| formula | symmetry | system | method | result |
|---|---|---|---|---|
| triclinic NbO2Cl2 | No. 2 | - | ML-r2SCAN+rVV10 shifted to the HSE06 gap | long-wavelength index of refraction 2.0 |
| triclinic MgTi3Ge4N8 | No. 1 | - | ML-HSEsol | mean atomic volume 11 Å^3/atom |
| monoclinic BaCa4Te5 | No. 12 | T/K = 300 | ML-r2SCAN+rVV10 | κ_L along c 4 W m-1 K-1 |
| trigonal BaK3Mg8 | No. 156 | - | ML-DFT (r2SCAN) | hyperbolic window width 0.00 eV |
| tetragonal Zr5GaB2 | No. 140 | - | ML-DFT (r2SCAN) | estimated band gap with SOC 0.0 eV |
| cubic ZnGe5Se4S3 | No. 217 | T/K = 300 | ML-r2SCAN+rVV10 | phonon thermal conductivity (κ_ph) 2.2 W m-1 K-1 |
| orthorhombic Zr2Rh5Sb | No. 55 | - | ML-DFT (r2SCAN) | modulus of elasticity in tension 237 GPa |
| trigonal YZn2Ge2 | No. 164 | neutral Zn monovacancy, μ_Zn at the Zn-rich limit | ML-DFT (r2SCAN) | unrelaxed defect formation energy 0.7 eV |
| orthorhombic Ga2LiAuIn4 | No. 38 | - | ML-DFT (r2SCAN) | interband part of Im ε(ω) at a photon energy of 1.5 eV 46 |
| rhombohedral Ag3ScSe3 | No. 148 | - | ML-r2SCAN+rVV10 | estimated hydrostatic deformation potential of the gap (dE_g/dlnV) -0.9 eV |
| Ba6Ho3Zn7Ga3Ag8 | R-3 | - | ML-DFT (r2SCAN) | lowest principal unscreened plasma frequency 1.7 eV |
| trigonal SrCaMgF6 | No. 163 | - | ML-r2SCAN+U shifted to the HSE06 gap | absorption coefficient at 589 nm from direct transitions 0 per μm |
| Sr4Li2Ga2Br3Cl3 | P-1 | - | ML-r2SCAN+rVV10 shifted to the HSE06 gap | index of refraction n for 589 nm light 2.7 |
| tetragonal Y3TiSiO7 | No. 107 | - | ML-r2SCAN+U | mean sound speed 4.3 km/s |
| cubic FeCoTe2S | No. 205 | - | ML-DFT (r2SCAN) | energy spacing of the two uppermost valence bands 0.01 eV |
| tetragonal PtScAl2 | No. 123 | - | ML-DFT (r2SCAN) | Pugh's ratio B/G 1.9 |